Estimates for ideal, clean interfaces

Compound, Method, Remark, Work of separation [J m-2]
Pm-3n Nb3Ge(100)/R-3m Ba3Nb2O8(0001) interface, estimated r²SCAN+rVV10, this method failed a lab check: work of separation, 1.1
Immm V3B4(110)/Im-3m V(100) interface, estimated r²SCAN+rVV10, -, 5.1
PtSi(011) (MnP structure)–K(110) interface, estimated r²SCAN+rVV10, "this method has passed no lab check, and failed one on pairs that react", 1.4
Fd-3m SrPd2(100)/Fm-3m LiH(100) interface, estimated r²SCAN+rVV10, this method failed a lab check: work of separation, 1.4